Estimates, from a fitted model

Columns: ML-estimated thermal conductivity k [W/m·K]; ML-estimated ΔH_f [eV/atom]
Al0.92In0.08As | 20.4 -0.56
Nd2Tl0.6In0.4 | 3.73 -0.47
Hf3Zn2SiO10 | 2.44 -3.2
Bi4Br13Cl6Cs6Na | 0.214 -1.5
K2LuS10Sb5 | 0.71 -0.77
Ag5Cs3MnS5 | 0.401 -0.74
RbBaF3 | 1.89 -3.6
HfRb2Se3 | 0.89 -1.5
IPt | 15.9 -0.12
Ni0.97Sc0.03 | 93 -0.06
As2MgSn | 5.6 -0.37
ScSnBiO4 | 2.08 -2.3
Zr0.97Bi0.03O1.926 | 5.5 -3.8
Al0.61B0.39N | 24.6 -1.4
Ba0.08Ag0.12Cu0.75InTe2 | 1.32 -0.40
Fe2MnSb | 7.1 -0.07
ZnI1.8Cl0.2 | 0.95 -0.8
Ba0.52Sr0.48F2 | 3.55 -4.2
CuBiSe2 | 0.76 -0.31
Tm2Ca3Ge4 | 7.6 -0.8
Sc0.04Al0.96N | 27.1 -1.6
Ca3GaSb3 | 1.48 -0.9
Cu2MgSe4Sn | 2.66 -0.62
BCl2LiO3Zn2 | 2.75 -2.1
CrSnTa3 | 6.4 -0.07
LiSe2Sm | 1.93 -1.9
Mg2Na3NbO6 | 2.65 -2.7
RbNaMg2F6 | 3.16 -3.6
P4/nmm CuSb2Sr | 13.3 -0.61
W0.88Nb0.12O2.941 | 4.34 -2.2
Pnma Cd2S4Sn | 1.28 -0.65
Lu1.8Zr2In0.2O7 | 1.72 -3.7